Rough figures, taken from calculations and perturbed at random

1. tungstenite (tungsten disulfide) (space group P6₃/mmc, #194), N_{S}–O_{S} pair: approximate HSE binding energy of the complex (> 0 is attractive) for Fermi level in the middle of the gap -0.01 eV
2. diamond-cubic germanium, Si_{Ge}–Liᵢ pair: approximate HSE binding energy of the complex (> 0 is attractive) for neutral pair from neutral constituents 0.43 eV
3. 4H-SiC (space group P63mc), As on Si's site next to P on C's site: approximate HSE (remark: As_Si–P_C(0) can rearrange into a lower defect) binding energy of the complex (> 0 is attractive) for neutral pair from neutral constituents 0.47 eV
4. monoclinic hafnium oxide, In_{Hf}–Si_{Hf} pair: approximate HSE (remark: some electrons of In_Hf–Si_Hf(-3) may be the host's own; some electrons of Si_Hf(-2) may be the host's own) binding energy of the complex (> 0 is attractive) for (In_{Hf}–Si_{Hf})[−3] formed from In_{Hf}[−1] + Si_{Hf}[−2] -0.49 eV
5. bixbyite In2O3 (space group Ia-3), Ti on In's site next to Zn on In's site: approximate HSE binding energy of the complex (> 0 is attractive) for neutral pair from neutral constituents 2.01 eV
6. alpha-quartz SiO2 (space group P3221), C on Si's site next to a vacancy of O: approximate HSE (remark: C_Si–v_O(0) may not be converged; C_Si–v_O(0) has rearranged away from the named sites) binding energy of the complex (> 0 is attractive) for (C_{Si}–V_{O})[0] formed from C_{Si}[0] + V_{O}[0] 0.67 eV
7. corundum (alumina), C_{Al}–Hf_{Al} pair: approximate HSE (remark: C_Al–Hf_Al(-4) can rearrange into a lower defect; C_Al–Hf_Al(-4) has rearranged away from the named sites; the host may rearrange around C_Al–Hf_Al(-4); C_Al–Hf_Al(-4) may not be converged; the host may rearrange around C_Al(-3)) binding energy of the complex (> 0 is attractive) for (C_{Al}–Hf_{Al})[−4] formed from C_{Al}[−3] + Hf_{Al}[−1] 3.93 eV
8. cubic indium phosphide (space group F4̄3m, #216), Cd_{In}–S_{P} pair: approximate HSE binding energy of the complex (> 0 is attractive) for neutral pair from neutral constituents 1.23 eV
9. wurtzite zinc oxide, In_{Zn}–Sn_{Zn} pair: approximate HSE binding energy of the complex (> 0 is attractive) for (In_{Zn}–Sn_{Zn})[+1] formed from In_{Zn}[+1] + Sn_{Zn}[+1] + e⁻ -0.1 eV
10. monoclinic zirconia (space group P2₁/c, #14), Ga_{Zr}–La_{Zr} pair: approximate HSE binding energy of the complex (> 0 is attractive) for Fermi level in the middle of the gap 0.28 eV
11. zincblende gallium arsenide, Ga_{As}–Zn_{Ga} pair: approximate HSE binding energy of the complex (> 0 is attractive) for (Ga_{As}–Zn_{Ga})[0] formed from Ga_{As}[+1] + Zn_{Ga}[−1] 0.94 eV
12. alpha-tin monoxide, V_{O}–V_{O} pair: approximate HSE binding energy of the complex (> 0 is attractive) for (V_{O}–V_{O})[0] formed from V_{O}[0] + V_{O}[0] 0.71 eV
13. cubic calcium fluoride, V_{Ca}–Hᵢ pair: approximate HSE (remark: the host may rearrange around v_Ca–H_i(+1); the host may rearrange around v_Ca(+1); a lower state of v_Ca(+1) may be missing) binding energy of the complex (> 0 is attractive) for Fermi level at the host's own trapped hole's level 0.47 eV
14. hexagonal lanthanum oxide (space group P3̄m1, #164), Hf_{La}–Si_{La} pair: approximate HSE (remark: the host may rearrange around Hf_La–Si_La(0)) binding energy of the complex (> 0 is attractive) for (Hf_{La}–Si_{La})[0] formed from Hf_{La}[+1] + Si_{La}[−1] 0.42 eV
15. cubic boron arsenide, Be_{B}–C_{As} pair: approximate HSE (remark: Be_B–C_As(0) may not be converged) binding energy of the complex (> 0 is attractive) for neutral pair from neutral constituents 1.06 eV
16. BN (space group F-43m), Be on B's site next to a vacancy of B: approximate HSE (remark: Be_B–v_B(-4) may not be converged; Be_B–v_B can rearrange into a lower defect; v_B(-3) may not be converged) binding energy of the complex (> 0 is attractive) for (Be_{B}–V_{B})[−4] formed from Be_{B}[−1] + V_{B}[−3] -2.21 eV
17. sinoite (disilicon dinitride oxide), N_{O}–O_{N} pair: approximate HSE binding energy of the complex (> 0 is attractive) for neutral pair from neutral constituents 3.9 eV
18. C (space group Fd-3m), vacancy of C next to a vacancy of C: approximate HSE binding energy of the complex (> 0 is attractive) for neutral pair from neutral constituents 4.03 eV
19. wurtzite gallium nitride, S_{N}–Si_{Ga} pair: approximate HSE binding energy of the complex (> 0 is attractive) for Fermi level in the middle of the gap -1.11 eV
20. 2H-WSe2 (space group P63/mmc), Mo on W's site next to P on Se's site: approximate HSE binding energy of the complex (> 0 is attractive) for Fermi level at the conduction band minimum 0.03 eV
21. diamond cubic silicon, Pd_{Si}–Hᵢ pair: approximate HSE binding energy of the complex (> 0 is attractive) for Fermi level at the valence band maximum 0.56 eV
22. anatase titanium dioxide, Mg_{Ti}–Hᵢ pair: approximate HSE (remark: the host may rearrange around Mg_Ti–H_i(+1)) binding energy of the complex (> 0 is attractive) for (Mg_{Ti}–Hᵢ)[+1] formed from Mg_{Ti}[0] + Hᵢ[+1] -0.14 eV
23. monoclinic IGZO (space group P2/m, #10), Si_{Ga}–Hᵢ pair, long-range-ordered alloy: approximate HSE binding energy of the complex (> 0 is attractive) for Fermi level in the middle of the gap 0.06 eV
24. zircon-type hafnium silicate, Ti_{Hf}–Hᵢ pair: approximate HSE binding energy of the complex (> 0 is attractive) for (Ti_{Hf}–Hᵢ)[0] formed from Ti_{Hf}[−1] + Hᵢ[+1] 0.53 eV
25. C-type yttrium oxide, N_{O}–Si_{Y} pair: approximate HSE binding energy of the complex (> 0 is attractive) for (N_{O}–Si_{Y})[+4] formed from N_{O}[+3] + Si_{Y}[+1] 1.41 eV
26. alpha-quartz germanium dioxide, Al_{Ge}–V_{O} pair: approximate HSE binding energy of the complex (> 0 is attractive) for (Al_{Ge}–V_{O})[0] formed from Al_{Ge}[−1] + V_{O}[+1] 1.63 eV
27. antiferrodistortive strontium titanate, La_{Sr}–Mg_{Ti} pair: approximate HSE (remark: sensitive to the host's soft mode; the perfect host can distort, which the reference lacks; the host may rearrange around Mg_Ti(0)) binding energy of the complex (> 0 is attractive) for neutral pair from neutral constituents 2.43 eV
28. 2H-MoS2 (space group P63/mmc), O on S's site next to a vacancy of Mo: approximate HSE binding energy of the complex (> 0 is attractive) for neutral pair from neutral constituents 0.62 eV
29. monoclinic gallium oxide, Cl_{O}–Hf_{Ga} pair: approximate HSE binding energy of the complex (> 0 is attractive) for Fermi level at the host's own trapped hole's level -0.56 eV
30. zincblende aluminum arsenide, O_{As}–Hᵢ pair: approximate HSE binding energy of the complex (> 0 is attractive) for (O_{As}–Hᵢ)[0] formed from O_{As}[+1] + Hᵢ[−1] 2.33 eV
31. wurtzite aluminum nitride (space group P6₃mc, #186), Mg_{Al}–Zn_{Al} pair: approximate HSE binding energy of the complex (> 0 is attractive) for Fermi level at the valence band maximum 0.2 eV
32. ZrSiO4 (space group I41/amd), F on O's site next to a vacancy of O: approximate HSE binding energy of the complex (> 0 is attractive) for (F_{O}–V_{O})[+1] formed from F_{O}[+1] + V_{O}[0] 0.31 eV